Machine-learning estimates, not calculations

ML-predicted HSE06 gives an interstitial K atom immediately neighbouring the P_Si substitutional defect in quartz (SiO2) (P3221) a binding energy of the complex formed via P_Si(-1) + K_i(+1) → P_Si–K_i(0) of 2.17 eV.

estimated HSE06 predicts that Cl on C's site next to a vacancy of C in 3C-SiC has a complex binding energy, Cl_C(+2) + v_C(+2) → Cl_C–v_C(+4) of -0.67 eV.

ML-estimated HSE06 predicts that Cu on Hf's site next to a vacancy of Hf in monoclinic HfO2 (P21/c) has an energy lowering upon pairing, Cu_Hf(-2) + v_Hf(-4) → Cu_Hf–v_Hf(-6) of -0.69 eV.

ML-estimated hybrid DFT (HSE06) predicts that vanadium at an interstitial site complexed with vanadium at an interstitial site in Si has a binding energy (positive if they attract) (Fermi level at the valence band's top) of -0.17 eV.

ML-HSE06 predicts that a complex of bromine in place of one phosphorus atom and tellurium substituting for phosphorus in zinc-blende GaP (remark: shallow levels aren't counted) has a ε(+2/+1) above the valence band maximum of 1.23 eV.

ML-predicted HSE06 gives substitutional Cl on the O site in the first coordination shell of one Nb atom in place of a host Y atom in cubic Y2O3 (Ia-3) a binding energy (positive if they attract) (Cl_O(0) + Nb_Y(0) → Cl_O–Nb_Y(0)) of 0.78 eV.

ML-estimated HSE06 gives substitutional N on the O sublattice paired with interstitial K in bixbyite In2O3 a stabilization energy of the pair in N_O(+3) + K_i(+1) → N_O–K_i(+4) of -1.02 eV.

ML-predicted HSE06 predicts that the Cd-on-B substitution in the first coordination shell of one Ge atom in place of a host B atom in zinc-blende BN has a E_B (neutral) of 5.01 eV.

ML-HSE06 gives a nearest-neighbor pair of Si in place of one Ga atom and substitutional Hf on the Zn sublattice in InGaZnO4 (P2/m) (an ordered alloy) a binding energy associated with Hf_Zn(+2) + Si_Ga(+1) → Hf_Zn–Si_Ga(+3) of -0.4 eV.

ML-HSE06 predicts that one Sr atom in place of a host Zr atom paired with Ag on the Zr sublattice at nearest-neighbour distance in m-ZrO2 has a defect-pair binding energy for Ag_Zr(-3) + Sr_Zr(-2) → Ag_Zr–Sr_Zr(-5) of -0.79 eV.

ML-HSE06 gives the F_O-Sn_Al pair in α-Al2O3 (R-3c) (remark: shallow levels aren't counted) a E(0/-2) − E_VBM of 7.22 eV.

ML-predicted HSE06 gives In in place of one Al atom paired with a Be_i interstitial in wurtzite AlN (remark: shallow levels aren't counted) a E_C − ε(+2/0) of 1.86 eV.

ML-HSE06 gives Ge atom at an interstitial site with charge +4 in Sc2O3 (bixbyite) a migration barrier of 2.12 eV.

ML-predicted HSE06 gives Sc on Zn's site next to interstitial C in wurtzite ZnO (P63mc) a binding energy with the Fermi level at the valence band's top of -1.09 eV.

surrogate HSE06 gives a Mg atom occupying a Sn site next to a Zr atom occupying a Sn site in rutile SnO2 (remark: shallow levels aren't counted) a ε(+1/0) above the valence band maximum of 0.44 eV.

surrogate HSE06 predicts that As on O's site next to interstitial C in hafnon, HfSiO4 has a binding energy of the 0 complex of 2.01 eV.

ML-estimated HSE06 predicts that Mn on Ga's site next to interstitial Co in monoclinic Ga2O3 (remark: shallow levels aren't counted) has a E(+1/0) − E_VBM of 2.94 eV.

surrogate HSE06 gives the nearest-neighbour pair of an interstitial Ga atom and Fe occupying one Ga site in wurtzite GaN a binding energy (positive if they attract) (Fermi level at mid-gap) of 2.03 eV.

ML-estimated HSE06 gives a single Te atom replacing O in the first coordination shell of the Al_Zr substitutional defect in HfZrO4 (Pc) (an ordered alloy) a binding energy of the neutral pair of 2.33 eV.

ML-estimated HSE06 predicts that C on Ge's site next to C on Si's site in zinc-blende SiGe (F-43m) (an ordered alloy) has a binding energy of the complex formed via C_Ge(0) + C_Si(0) + e⁻ → C_Ge–C_Si(-1) of -0.5 eV.

ML-HSE06 predicts that a complex of Fe at a Ga site and Ga on the As site in zinc-blende GaAs has an association energy for Fe_Ga(0) + Ga_As(+1) → Fe_Ga–Ga_As(+1) of 0.97 eV.

estimated r2SCAN gives Te migration by the interstitial mechanism in CaF2 (Fm-3m) (fluorite-type, charge +2) a migration enthalpy of 1.51 eV.